Surrogate-model predictions

[surrogate r2SCAN+rVV10] Sr(001) coating on ZrO2(001) (baddeleyite type) (remark: this method failed a lab check: a work of adhesion's change between two substrates): ideal work of separation (W_sep) = 1.35 J/m2
[surrogate r2SCAN+rVV10] P63/mmc Ta4AlC3(0001)/P-3m1 CaZn2P2(0001) interface (remark: this method failed a lab check: work of separation): separation work = 2.58 J/m2
[surrogate r2SCAN+rVV10] P42/mnm MgF2(100)/F-43m AlP(110) interface: separation work = 1.04 J/m2
[surrogate r2SCAN+rVV10] P63/mmc Ti3SiC2(0001)/I-42d CuBSe2(103) interface (remark: this method failed a lab check: work of separation): separation work = 3.06 J/m2
[surrogate r2SCAN+rVV10] Fm-3m ErSb(100) on Fd-3m ScNi2(111): separation work = 2.37 J/m2
[surrogate r2SCAN+rVV10] P6/mmm ThNi2(10-11)/I4/mcm Nb5Si3(100) interface: separation work = 3.48 J/m2
[surrogate r2SCAN+rVV10] Fd-3m LaNi2(110)/I-42d CuInTe2(110) interface (remark: this method failed a lab check: work of separation): separation work = 1.91 J/m2
[surrogate r2SCAN+rVV10] Pnma MgB4(100)/I222 Ag2BaSnSe4(010) interface: separation work = 0.62 J/m2